Surrogate-model predictions

Crystal & Method & Remark & W_sep [J m⁻²] \\
\hline
cubic RuSi (100)/cubic ZrOS (100) & estimated r2SCAN+rVV10 & - & 1.79 \\
hexagonal MgB₂ (10-10)/wurtzite-derived Mg₂PN₃ (100) & estimated r2SCAN+rVV10 & this method failed a lab check: work of separation & 2.8 \\